All results below come from a machine-learned surrogate that estimates what the named method would give; none is a calculation or measurement. Some random noise has been added.

For reference, the ML-r²SCAN work of separation (relaxed separated slabs minus the joined interface, per unit area, with the impurity on its preferred side) for Pd(111) in contact with delafossite-structured PdCoO2(01-12) across an interface containing a sheet density of 4.8e14 O atoms per cm² (remark: not checked against measurements) is 1.2 J/m^2.
Evaluating the relaxed adhesion energy (work per area to split the interface, minimized over which surface keeps the impurity) for CoAl(110)/rhombohedral MoB2-structured MoB2(10-14) with P at a coverage of 3/4 ML between film and substrate (remark: not checked against measurements) with ML-r²SCAN gives 1.21 J/m^2.
Within ML-r2SCAN+rVV10, the work of adhesion (energy per area to part the interface into relaxed surfaces, leaving the impurity where the energy is lower) for Cu(111) deposited over 7.6 atoms of Si per square nanometre on Ga2O3(100) (β-gallia type) (remark: this method failed a lab check: a work of adhesion's change between two substrates) comes to 0.7 J/m^2.
The ML-r2SCAN+rVV10 prediction for the relaxed work of adhesion of the TiN(001)/fluorite-structured NiSi2(110) junction incorporating 0.61 ML of H (remark: this method has passed no lab check, and failed one on pairs that react) is 0.5 J/m^2.
The ML-r²SCAN result for the work of separation (relaxed separated slabs minus the joined interface, per unit area, with the impurity on its preferred side) of an overlayer of Al(001) on B-ended aluminium diboride-structured AlB2(0001) with H impurities at 5.4e14 cm⁻² at the buried interface (remark: not checked against measurements) is about 1.54 J/m^2.
With ML-r²SCAN, the interfacial work of separation (both surfaces relaxed, impurity retained by the one that binds it more strongly) for the Rh(001)/rutile-structured SnO2(110) stack with Cl at a dose of 2.3e14 cm^-2 between the layers (remark: not checked against measurements) is about 0.7 J/m^2.
The short answer is that the ML-r²SCAN work of separation (relaxed separated slabs minus the joined interface, per unit area, with the impurity on its preferred side) for the interface between Nb(110) and ZrO2(210) (polar orthorhombic hafnia type) containing F at 5.2 atoms per nm² (remark: not checked against measurements) is about 1.05 J/m^2.
